Approximate values: calculated results with some random noise added.

If approximate r²SCAN is used for a substitutional Sc impurity (Ga or In site) at the In0.5Ga0.5As/InP(001) interface (sheet concentration of 0.72×10¹⁴ atoms/cm²), the resulting shift of the band offsets (In0.5Ga0.5As less InP) is about 0.0 eV.
Evaluating the migration barrier (within the (0 0 1) plane) for As migration by the interstitial mechanism in GaN (P63mc, wurtzite, charge -1) (remark: In r2SCAN a form with the displaced host atom further from the guest, or the host further rearranged, lies up to 0.3 eV below the lowest compact form) with approximate r²SCAN gives 1.14 eV.
In approximate PBE0, the binding energy (positive if they attract) (Fe_Ga(0) + Hf_Ga(+1) → Fe_Ga–Hf_Ga(+1)) associated with Fe on Ga's site next to Hf on Ga's site in β-Ga2O3 (C2/m) is about -0.1 eV.
For a system consisting of Va_Y-mediated Ga_Y diffusion in rhombohedral YOF (R-3m, -3 charge state), the approximate HSE06 top of the highest hop in which the guest moves is about 2.00 eV.
The approximate r2SCAN+rVV10 with HSE06 band edges value of the valence offset (film less substrate) for the Pnma LaBO3(011)/C2/m NiPS3(001) heterojunction is 0.68 eV.
This section concerns N on O's site next to interstitial H in Si2N2O (Cmc21), whose binding energy (positive if they attract) (between neutral defects) in approximate HSE06 is about 5.3 eV.
Our approximate HSE06 estimate of the transition level below conduction band (-3/-4) for a N-for-O substitution adjacent to a C-for-Al substitution (N_O–C_Al) in sapphire (Al2O3) (remark: C_Al–N_O(-4) has rearranged away from the named sites; C_Al–N_O(-4) may not be converged; the host may rearrange around C_Al–N_O(-4)) is 0.5 eV.
